| formula | space group | method | result |
|---|---|---|---|
| CaYIr2Ga intermetallic | Imm2 | ML-DFT (r2SCAN) | elastic stiffness constant C33 178 GPa |
| Ca6Zr2NSe | Fm-3m | ML-r2SCAN+rVV10 | position of the reflectivity dip 502 nm |
| MnAl2Te3S | P1 | ML-DFT (r2SCAN) | maximum spin moment within an atomic sphere 4.27 μB |
| Na4CdFe2SnO8 | C2/m | ML-DFT (r2SCAN) | Young's modulus E 162 GPa |
| IrGaV3Se8 | R3m | ML-DFT (r2SCAN) | vibrational energy at 0 K 33.3 meV per atom |
| La7Y2Sc4Pd8Pt | Cmmm | ML-DFT (r2SCAN) | plasma frequency along the direction where it is highest 3.15 eV |
| Sc2MnSi2 (scandium manganese silicide) | C2/m | ML-DFT (r2SCAN) | total magnetic moment per atom 0.000 Bohr magnetons per atom |
| AlSb (110) [F-43m]/SnO2 (100) [P42/mnm] heterojunction, lattice match 2 | - | ML-r2SCAN+rVV10 with HSE06 band edges | CBM of the film relative to the substrate 1.73 eV |